Output of a DFT surrogate for possibly hypothetical materials (not calculations):

ML-r2SCAN+rVV10 predicts that Au(001) on Al-ended Ti2AlN(0001) (211 MAX structure) (remark: this method failed a lab check) has an interfacial work of separation of 3.33 J/m^2.
ML-r2SCAN+rVV10 predicts that a W(110) coating on YB-terminated aluminium diboride-structured YB$_{2}$(11−21) (remark: this method failed a lab check) has an interfacial work of separation of 3.94 J/m^2.